# Estimates from a network trained on simulations for known or invented materials

amorphous CoTaMo (atomic ratio Co:Ta:Mo = 39:32:29); ML-r2SCAN (remark: a learned potential made the glass); ρ: 12.59 g/cc